Rough figures, taken from calculations and perturbed at random

At the approximate HSE06 level, nitrogen in place of one boron atom in h-BN (P63/mmc) shows a +1/0 ionization level above the VBM of 2.06 eV.
According to approximate HSE06, a single O interstitial next to a single Ga atom replacing Al in alpha-Al2O3 has a binding energy (positive if they attract) (between neutral defects) of -0.32 eV.